Output of a DFT surrogate for known or invented materials (not simulated directly):

1. L21 Co2FeAl(100)/monoclinic ZrSe3(001) Schottky contact: ML-r2SCAN+rVV10 with HSE06 band edges (remark: this method failed a lab check) electron barrier 0.07 eV
2. Al3Sr2Zn5 (P4mm): ML-r2SCAN predicted band gap 0.00 eV
3. Ga14InSn (Amm2): ML-r2SCAN predicted band gap 0.00 eV
4. AsSiTi (C2/m), Si and Ti on each other's sites, charge: 0: ML-r2SCAN energy to exchange two nearby atoms 3.17 eV
5. Cr (P63/mmc), dilute Nb solute: ML-r2SCAN heat of solution from its element 0.53 eV
6. Cd2O6Ru (10-2) surface (P2_1/c): ML-r2SCAN+rVV10 ionization energy 6.71 eV
7. non-crystalline Sb0.02Se0.09S0.89: ML-HSE06 (remark: a learned potential made the glass) predicted gap without tail states 3.08 eV
8. BaNi2Pd3 (P6/mmm): ML-r2SCAN plasma frequency 3.55 eV
9. CrLa2Mn6O24Ra7 (R-3): ML-HSE06 formation energy -2.46 eV/atom
10. P63/mmc V2AlC(0001) on I41/amd HfSiO4(101): ML-r2SCAN+rVV10 (remark: this method failed a lab check) work of separation 1.86 J/m²
11. monolayer ZrNCl on TaS2: ML-r2SCAN+rVV10 unrelaxed work of separation 0.24 J/m²
12. SrCaSn (Pnma), Li on Sr's site: ML-DD-RSH-CAM (remark: further charges may be stable) transition level above valence band (0/-1) 0.00 eV
13. AlGa3Li4O8 (01-18) surface (R3m): ML-r2SCAN surface energy 1.19 J/m2
14. MgSe (Fm-3m), Al substitutional on Mg (AlMg): ML-r2SCAN with HSE06 band edges (remark: further charges may be stable) transition level above valence band (+1/0) 2.51 eV
15. CuNb2Rh (112) surface (P4/mmm): ML-r2SCAN surface energy 2.30 J/m2
16. Am2O2(SO4) (C2/c): ML-r2SCAN+rVV10 bulk modulus 122 GPa